compound & symmetry & method & formation energy per atom [eV atom⁻¹] \\
\hline
Li8TiP2N2 & P-42m & ML-DFT (r2SCAN) & -0.90 \\